Surrogate-model predictions for possibly hypothetical materials:

ML-r²SCAN+rVV10 with HSE06 band edges run on GdInO3(10-10)/Sr4P2O(001) stack (remark: 4f levels left out) finished: barrier height for holes going from GdInO3 to Sr4P2O = -2.78 eV